Surrogate-model predictions

ML-estimated HSE06 gives a Ta–Cu defect pair (TaHf–CuHf) in m-hafnium oxide an association energy for EF at midgap (energy released on pairing) of 0.71 eV.
ML-estimated r2SCAN gives Be migration by the interstitial mechanism in AlAs in F-43m (zinc-blende, charge +2) a migration barrier of 0.46 eV.
surrogate HSE06 gives vacancy-mediated Ta diffusion on the Ga sublattice in zinc-blende gallium arsenide (2- charge state) a migration barrier of 2.11 eV.
ML-estimated HSE06 predicts that a Cl–Mg defect pair (Cl_i–Mg_Al) in theta-alumina in C2/m, No. 12 has an association energy for (Mg_Al–Cl_i) (q = -1) formed from Mg_Al (q = -1) + Cl_i (q = 0) (energy released on pairing) of 0.49 eV.
estimated r2SCAN gives interstitial Bi (Bi_i) diffusion in β-gallium oxide (5+ charge state) a migration barrier of 1.88 eV.
surrogate r2SCAN gives Mg migration by the vacancy mechanism in ZrO2 in P42/nmc (tetragonal, on Zr's site, paired with a vacancy of Zr, charge -6) a migration barrier of 2.63 eV.
ML-estimated HSE06 predicts that a Cu–P defect pair (Cu_i–P_Si) in 4H-silicon carbide in P63mc, No. 186 (remark: shallow levels aren't counted) has a charge-state transition level (2+/+) referenced to the VBM of 2.02 eV.
ML-predicted HSE06 gives a Cl–In defect pair (Cl_i–In_Si) in silicon-I an association energy for neutral pair from neutral constituents (energy released on pairing) of 1.66 eV.
surrogate HSE06 predicts that Na on Ga's site next to Sc on Zn's site in InGaZnO4 in P2/m (an ordered alloy) has an association energy for (Na_Ga–Sc_Zn) (q = -1) formed from Na_Ga (q = -2) + Sc_Zn (q = +1) (energy released on pairing) of 0.79 eV.
ML-HSE06 predicts that interstitial H (H_i) diffusion in α-quartz germanium dioxide (1- charge state) has a migration barrier of 0.68 eV.
ML-predicted r2SCAN gives interstitial F (F_i) diffusion in rutile titanium dioxide (1+ charge state) a migration barrier of 1.53 eV.
estimated HSE06 predicts that a K–Si defect pair (K_i–Si_Sn) in tetragonal rutile tin dioxide (remark: shallow levels aren't counted) has a charge-state transition level (2+/+) referenced to the VBM of 0.22 eV.
ML-HSE06 predicts that a Se–Li defect pair (SeP–LiGa) in zinc-blende gallium phosphide in F-43m, No. 216 has an association energy for EF at the CBM (energy released on pairing) of 1.23 eV.
ML-predicted HSE06 predicts that a F–Sc defect pair (F_i–Sc_Hf) in ordered Hf0.5Zr0.5O2 in Pc, No. 7 (ordered alloy) has an association energy for neutral pair from neutral constituents (energy released on pairing) of 0.97 eV.
ML-estimated HSE06 gives F on O's site next to interstitial O in alpha-quartz SiO2 in P3221 (remark: shallow levels aren't counted) a charge-state transition level (+/0) referenced to the VBM of 1.49 eV.
ML-predicted HSE06 gives a Be–C defect pair (Be_i–C_O) in c-indium oxide (remark: shallow levels aren't counted) a charge-state transition level (4+/2+) referenced to the VBM of 1.88 eV.
ML-estimated HSE06 predicts that a defect pair of the vanadium interstitial and a Ga-site vacancy in hexagonal gallium nitride has an association energy for (V_Ga–vanadium_i) (q = +2) formed from V_Ga (q = 0) + vanadium_i (q = +2) (energy released on pairing) of 4.41 eV.
surrogate r2SCAN predicts that interstitial Ag (Ag_i) diffusion in rhombohedral lithium tantalate (neutral charge state) has a migration barrier of 1.29 eV.
ML-predicted HSE06 predicts that a Sr–N defect pair (SrZr–NO) in zircon (ZrSiO4) has an association energy for neutral pair from neutral constituents (energy released on pairing) of 2.55 eV.